Rough figures, taken from calculations and perturbed at random.

For reference, the approximate PBE0 binding energy (positive if they attract) (La_Hf(-1) + Sn_Hf(-2) → La_Hf–Sn_Hf(-3)) for a La substitutional on Hf complexed with a Sn substitutional on Hf (La_Hf–Sn_Hf) in baddeleyite-type hafnium oxide is -0.38 eV.
The binding energy (positive if they attract) (Cl_Te(+1) + Na_Cd(-1) → Cl_Te–Na_Cd(0)) that approximate HSE06 hybrid DFT assigns to a Cl substitutional on Te complexed with a Na substitutional on Cd (Cl_Te–Na_Cd) in sphalerite-type cadmium telluride is 0.99 eV.
With the approximate HSE06 hybrid DFT functional, the binding energy (positive if they attract) (Ga_Si(-1) + Mg_Si(-2) → Ga_Si–Mg_Si(-3)) for a Ga substitutional on Si complexed with a Mg substitutional on Si (Ga_Si–Mg_Si) in low quartz (silica) (remark: Ga_Si–Mg_Si(-3) may not be converged) works out to about -2.33 eV.
The binding energy (positive if they attract) (Ti_Si(0) + F_i(+1) → Ti_Si–F_i(+1)) obtained with approximate r2SCAN meta-GGA for Ti on Si's site next to interstitial F in 4H-SiC (P63mc) is about 1.1 eV.
If you need the binding energy (positive if they attract) (Fermi level at mid-gap) for a Hf substitutional on In complexed with an O interstitial (Hf_In–Oᵢ) in monoclinic IGZO (InGaZnO₄) (P2/m, modeled as an ordered alloy), approximate HSE06 hybrid DFT gives about 0.18 eV.
For a Be substitutional on B complexed with a C substitutional on N (Be_B–C_N) in h-boron nitride, we find the approximate HSE06 hybrid DFT binding energy (positive if they attract) (Be_B(0) + C_N(+1) → Be_B–C_N(+1)) to be about 0.56 eV.
Applied to B on a lattice site complexed with C at an interstitial site (B_Si–Cᵢ) in diamond cubic silicon (Fd3̄m), approximate r2SCAN meta-GGA gives the binding energy (positive if they attract) (B_Si(-1) + C_i(+1) → B_Si–C_i(0)) as about 1.95 eV.
The predicted binding energy (positive if they attract) (v_Ga(0) + v_N(+1) → v_Ga–v_N(+1)) for a vacancy of Ga next to a vacancy of N in wurtzite GaN (P63mc), using approximate HSE06 hybrid DFT, is 2.6 eV.
Based on approximate HSE06 hybrid DFT, the binding energy (positive if they attract) (Si_B(0) + v_N(0) → Si_B–v_N(0)) for a Si substitutional on B complexed with a N vacancy defect (Si_B–Vac_N) in hexagonal boron nitride (remark: Si_B–v_N(0) has rearranged away from the named sites) is estimated at 4.02 eV.
If you need the binding energy (positive if they attract) (Ga_Zr(-1) + v_O(0) → Ga_Zr–v_O(-1)) for a Ga substitutional on Zr complexed with an O vacancy defect (Ga_Zr–Vac_O) in m-zirconia, approximate HSE06 hybrid DFT gives about 1.3 eV.
At the approximate PBE0 level, the binding energy (positive if they attract) (Ag_Zn(0) + N_O(0) → Ag_Zn–N_O(0)) for Ag on Zn's site next to N on O's site in wurtzite ZnO (P63mc) is 0.78 eV.
